# ML estimates for known or invented materials (not calculations)

Within ML-DFT (r2SCAN), Ir3Ba8 [R-3] is found to have a B/G ratio of 2.12. Within ML-DFT (r2SCAN), Zr₂Nb₆Fe₁₁Bi₃Pd [Cm] is found to have an ε″ (interband, 1.25 eV) of 37.0.